Surrogate-model predictions for possibly hypothetical materials (not calculations):

When a Se_{F} center in SrCuF4 (space group #88) is calculated with ML-HSE06 hybrid DFT (remark: further charges may be stable), the (0/−) CTL above the VBM is 3.5 eV.
When I on S's site in La2S3 (space group C2/m) is calculated with ML-r2SCAN with HSE06 band edges (remark: further charges may be stable), the (0/−) CTL above the VBM is 2.9 eV.
When a Cl_{O} center in lithium niobite (LiNbO2) (space group #160) is calculated with ML-HSE06 hybrid DFT (remark: further charges may be stable), the (0/−) CTL above the VBM is 2.0 eV.
When an Ag_{Nb} center in AgNbS3 (space group #62) is calculated with ML-r2SCAN with HSE06 band edges (remark: further charges may be stable), the (0/−) CTL above the VBM is 0.5 eV.
We ran ML-r2SCAN with HSE06 band edges on Ag on Cd's site in Na6CdCl8 (space group Fm-3m) (remark: further charges may be stable) and found that its (0/−) CTL above the VBM is 2.4 eV.
When a Nb_{Mo} center in BaMo4O8(PO4)2 (space group #121) is calculated with ML-DD-RSH-CAM (remark: further charges may be stable), the (0/−) CTL above the VBM is 3.2 eV.
When a P_{Se} center in ordered AgAlSe1.5S0.5 (space group #5) is calculated with ML-HSE06 hybrid DFT (remark: further charges may be stable), the (0/−) CTL above the VBM is 1.0 eV.
When Zn on Sn's site in MgSnSb2 (space group I-42d) is calculated with ML-HSE06 hybrid DFT (remark: further charges may be stable), the (0/−) CTL above the VBM is 0.1 eV.
When a Br_{Se} center in BiRhSe (space group #198) is calculated with ML-r2SCAN with HSE06 band edges (remark: further charges may be stable), the (0/−) CTL above the VBM is 0.9 eV.
When a Ga_{S} center in Zn3As2S6 (space group #217) is calculated with ML-r2SCAN with HSE06 band edges (remark: further charges may be stable), the (0/−) CTL above the VBM is 2.1 eV.
We ran ML-HSE06 hybrid DFT on a Zn_{Bi} center in BiZnO2Cl (space group #11) (remark: further charges may be stable) and found that its (0/−) CTL above the VBM is 0.7 eV.
When a Te_{Mg} center in Mg2P2TeO9 (space group #2) is calculated with ML-HSE06 hybrid DFT (remark: further charges may be stable), the (0/−) CTL above the VBM is 4.0 eV.
When a Fe_{Zn} center in Zn3BeTe4 (space group #121) is calculated with ML-HSE06 hybrid DFT (remark: further charges may be stable), the (0/−) CTL above the VBM is 1.7 eV.
When a Sn_{Te} center in chalcopyrite copper indium telluride is calculated with ML-HSE06 hybrid DFT (remark: further charges may be stable), the (0/−) CTL above the VBM is 0.5 eV.
When a V_{Mn} center in Hf7MnO16 (space group #1) is calculated with ML-r2SCAN with HSE06 band edges (remark: further charges may be stable), the (0/−) CTL above the VBM is 1.4 eV.
We ran ML-r2SCAN with HSE06 band edges on a V_{Sn} center in Ag2MgSnSe4 (space group #82) (remark: further charges may be stable) and found that its (0/−) CTL above the VBM is 1.1 eV.